{"formula": "1L MoSSe (S side down)/Ir(110)", "xc": "ML-r2SCAN+rVV10", "unrelaxed W_sep [J m-2]": 1.9}
{"formula": "1L WSe2/Ag(111)", "xc": "ML-r2SCAN+rVV10", "unrelaxed W_sep [J m-2]": 0.6}
{"formula": "1L ZrS2/Ta(100)", "xc": "ML-r2SCAN+rVV10", "unrelaxed W_sep [J m-2]": 3.3}
{"formula": "1L BiOCl/AuIn2(111)", "xc": "ML-r2SCAN+rVV10", "unrelaxed W_sep [J m-2]": 0.3}